Rough figures, taken from calculations and perturbed at random

Q: What does approximate HSE give for a vacancy of Hf next to a vacancy of O in monoclinic HfO2 in P21/c (remark: the host may rearrange around v_Hf–v_O(+2); a lower state of v_Hf–v_O(+2) may be missing; the host may rearrange around v_Hf–v_O(+1))?
A: The (+2/+1) thermodynamic transition level below the conduction band edge is 5.48 eV.

Q: What does approximate HSE give for Zn substituting for Ga paired with a Li interstitial in beta-gallium(III) oxide in C2/m, No. 12?
A: The (+2/+1) thermodynamic transition level below the conduction band edge is 3.58 eV.

Q: What does approximate HSE give for interstitial In diffusion in silicon carbide in P6₃mc, No. 186 (4H, 1+ charge state)?
A: The ΔEm for migration in the (0 0 1) plane is 3.66 eV.

Q: What does approximate HSE give for Zn substituting for Ga paired with a missing Ga atom in gallium(III) nitride (remark: Zn_Ga–v_Ga(+1) can rearrange into a lower defect; the host may rearrange around Zn_Ga–v_Ga(+1); Zn_Ga–v_Ga can rearrange into a lower defect)?
A: The binding energy Eb ((Zn_Ga–v_Ga) (q = +1) from Zn_Ga (q = 0) + v_Ga (q = +1), > 0 is attractive) is 2.27 eV.

Q: What does approximate HSE give for Hf substituting for Al paired with a H interstitial in theta-aluminum oxide?
A: The (0/-1) thermodynamic transition level above the valence band edge is 6.38 eV.